Properties predicted by machine learning for materials that may not exist

With ML-r2SCAN, we obtain for rhombohedral Er2Rh3Si (space group #166) a bulk modulus K of 164 GPa.
With ML-r2SCAN, we obtain for HfAu3Al (space group Pm-3m) a predicted Eg of 0.00 eV.
With ML-r2SCAN, we obtain for orthorhombic Cd2Na4P6Zn (space group #74) a high-frequency dielectric constant of 7.84.
With ML-r2SCAN, we obtain for orthorhombic Ge3TeZr5 (space group #63) an ωp of 2.49 eV.
Calculations on orthorhombic InMnScTe3 (space group #63) with ML-r2SCAN+rVV10 yield a conduction-band effective mass of 1.35 m_e.
Calculations on rhombohedral BiSe3Y (space group #160) with ML-r2SCAN+rVV10 (remark: without LO-TO splitting) yield a highest phonon wavenumber at q = 0 (without LO–TO splitting) of 210 1/cm.
Calculations on amorphous La–Ba–Al–O (26.2 at.% La, 11 at.% Ba, 5.1 at.% Al and 57.8 at.% O) with ML-r2SCAN (remark: a learned potential made the glass) yield a zero-frequency dielectric constant of 21.6.
Calculations on amorphous Si–Zn–P–B–O (17.3 at.% Si, 7.4 at.% Zn, 6.7 at.% P, 3.9 at.% B and 64.7 at.% O) with ML-r2SCAN+rVV10 (remark: a learned potential made the glass) yield a mass density ρm of 2.66 g/cm3.
With ML-r2SCAN, we obtain for the (110) cubic AsBrLi6O5 surface (space group #216) an E_vac − E_VBM of 6.23 eV.
Calculations on the (101) tetragonal AsBaCdF surface (space group #129) (from the bulk band edges) with ML-HSE06 yield an E_vac − E_VBM of 3.71 eV.
With ML-r2SCAN+rVV10, we obtain for Ru(10-10) [P6_3/mmc] grown on TaRu(101) [P4/mmm], coincidence cell 4 (remark: this method failed a lab check) a W_sep of 5.54 J/m^2.
With an ML model of a dielectric-dependent hybrid with spin–orbit coupling, we obtain for the junction between PbTiO3 and SrZr0.25Hf0.75O3 on a (001) NdScO3 substrate (remark: this method failed a lab check) a barrier height for electrons going from PbTiO3 to SrZr0.25Hf0.75O3 of 2.34 eV.